Estimates, from a fitted model

# ML-estimated energy gap [eV]; ML-estimated elastic modulus E [gigapascals]; ML-estimated volume per atom [Å³ per atom]
GaSi₃AgSe₈ 2.52 43.8 25
SnS₁.₂Se₀.₈ 1.72 49.7 24
ScErO₃ 5.87 230 12.2
Br₂Co₀.₉₉Cu₀.₀₁O₃Sb₂ 2.74 35.8 20
LaGdO₃ 5.60 165 15.5
Co₃Sn₀.₅In₁.₅S₂ [R3̄m, #166] 0.40 151 15.8
Bi₂Se₂.₇₇S₀.₂₃ 0.49 48.7 28
K₂Zn₁.₉₇Ca₀.₀₃S₃O₁₂ 6.51 57 13.5
SrSbO₂Br 3.44 55 20
Bi₁.₆In₂.₄Te₃ 0.43 36.6 33
GePSe₃ [R3̄, #148] 1.75 36.8 25
Hg₂LaSbBr₂ [P2₁/c, #14] 1.50 39.2 30
Rb2Cd5Sb4 0.41 27.7 31
K2SrTa1.96Nb0.04O7 3.76 159 14.4
In₁.₆Cu₀.₄O₂.₅ 2.03 140 12.8
GeSiRu 0.58 245 14.7
CsZr0.65W1.35O6 3.54 96 16.3
CSi₀.₉₇Ge₀.₀₃ 2.82 434 10.4
Gd2SnCuO6 2.19 173 12.4
Ge0.16SePb0.84 0.27 60 28
Fe₂IrBaSrO₅ 0.76 127 13.9
SnHgCu₂SO₃ [Cm, #8] 1.08 69 15.5
Sr₀.₀₅Ca₂.₉₅Ru₂O₇ 0.43 151 12.0
PIrO₃ 2.74 82 13.2